Estimates, from a fitted model

ML-estimated band gap [electronvolts]
silver samarium selenide AgSmSe2 = 1.6
K6AlO4Cl = 3.8
In2Cu0.98Ag0.02S3.5 = 1.4
tin silicide Sn0.04Si0.96 = 1.0
Sr2NiOsO6 = 0.62
lithium lanthanum chloride Li3La2Cl9 = 7.0
Sr3As2(SeO4)4 = 4.5
H2MoO4 = 3.9
aluminum indium lead fluoride Al2.85In0.15Pb5F19 = 5.7
Te0.05PtSe1.95 = 1.0
Li2In1.3Ga0.7GeSe6 = 2.4
Ho0.98Tb0.02Bi2ClO4 = 2.5
Li0.8Cu1.2ZnSnS4 = 1.8
Ba2As0.8Sb1.2S5 = 1.9
Eu1.6Gd0.4SiCl2O3 = 2.7
CuP4O9 = 3.0
zinc indium phosphide Zn3InP3 = 1.1
barium indium selenide Ba2InSe4 = 2.0
AlSc3(BO3)4 = 6.2
AlGeSbSe = 1.1
Na2P2S5.94O0.06 = 2.8
Cs19Hg7H19S19N4O4 = 2.3
NaY(MoO4)2 = 3.9
K2Si2Se5 = 2.9